A fitted model's guesses for possibly hypothetical materials (not simulated directly):

O10Sr5V2 (#4) was studied in ML-HSEsol, where its estimated band gap equals 3.42 eV. Within ML-HSE06, La2PdPtZn (P21/m) is found to have an estimated band gap of 0.00 eV.